compound  space group  system  theory  remark  result
YZn3IrRu10C12  Immm  -  ML-r²SCAN  -  interband ε2 (1.25 eV) 19.9
rhombohedral LaLiO2  R-3m  300 K  ML-r²SCAN  -  median speed (heat carriers) 3.07 km/s
orthorhombic AuFe3  Cmmm  -  ML-r²SCAN  -  permittivity at 633 nm (ε1) -6.4
hexagonal AsC2SSn4  P-6m2  -  ML-r²SCAN  -  states at Fermi level with spin-orbit coupling 0.218 per eV per atom
rhombohedral Ag3Al6Zn2  R-3m  -  ML-r²SCAN  -  sunlight absorbed by an opaque piece 15.5 %
tetragonal Br3K3SrTe  P4/mmm  -  ML-r2SCAN+rVV10  -  estimated least direct gap with spin-orbit coupling 2.71 eV
tetragonal MnO5Sr2Tl  P4/mmm  -  ML-r2SCAN+U  -  distance to the next conduction band of its spin 0.59 eV
LaRuPdSi2  I-4m2  -  ML-r²SCAN  -  elastic constant (C33) 185 GPa
AlCu3Sb2  C2/m  -  ML-r²SCAN  -  resistivity times mean free path 24.3 ×10⁻¹⁶ Ω m²
hexagonal GeMnNi  P-62m  -  ML-r²SCAN  probably metallic, and in good metals electrons carry most of the heat  minimum lattice thermal conductivity 1.09 W/(m K)
trigonal CaO6PdTe  P312  -  ML-r²SCAN  -  total infrared intensity 5427 km/mol
Sr3Se2S  Immm  -  ML-r2SCAN+rVV10  -  hole mass (along c) 1.00 m_e